Li2BeTe2 in I-42d by ML-HSE06 -> energy of formation -0.84 eV per atom
K2TeO4 in Pnma by ML-r2SCAN -> electronic permittivity by r2SCAN 2.50
CdTe(110) grown on CuInS2(101), fit 2 by ML-r2SCAN+rVV10 (remark: this method failed a lab check) -> work of separation 0.47 J/m²
Sr2Ir3O8 in C2/m by ML-r2SCAN -> energy of formation -1.60 eV per atom
Sm2CuMg in P4/mmm by ML-r2SCAN -> bulk modulus 49.5 GPa
(102) BeSiN2 surface in I-42d, from the bulk band edges by ML-HSE06 -> ionization potential 7.82 eV
NbIn31P32 in P-43m, missing P atom (v_{P}) by ML-r2SCAN with HSE06 band edges (remark: further charges may be stable) -> transition level above valence band (+1/0) 0.76 eV
PbHfO3/KTaO3 heterojunction, (001) orientation, at the in-plane lattice constant of PbSnO3 by an ML model of a dielectric-dependent hybrid + spin-orbit coupling (remark: this method failed a lab check) -> hole barrier from the first layer into the second 0.76 eV
monolayer TiS3 on Au(111) by ML-r2SCAN+rVV10 with HSE06 band edges (remark: this method failed a lab check) -> electron barrier 0.28 eV
amorphous Sn29As53Se18 by ML-r2SCAN+rVV10 (remark: a learned potential made the glass) -> density 5.45 g/cm³
Sr4Nd4IrPd31Al8 in Pmmm by ML-r2SCAN -> shear modulus 49 GPa
ScY3S4 in Cmmm by ML-r2SCAN, from the Fermi surface -> mean plasma frequency 6.04 eV
P63/mmc Re(0001) on Fm-3m PbS(111) by ML-r2SCAN+rVV10 with HSE06 band edges (remark: this method failed a lab check) -> electron barrier -0.32 eV
Hf4CuSi4/InGaP2(001) stack by ML-r2SCAN -> interface energy 0.25 J/m²
InNi2B4AsO12 in P-1 by ML-r2SCANh -> static permittivity 8.3
Cu3MoO6 in Ia-3 by ML-r2SCAN -> mean electron mass 3.2 electron masses